Neural-network predictions for possibly hypothetical materials

When Ga3SiGe3AsSe4 [P2/m] (temperature: 300) is calculated with ML-r2SCAN+rVV10, the average LTC at 300 K excluding isotope scattering, from r2SCAN Boltzmann transport calculations is 13.6 W/m·K.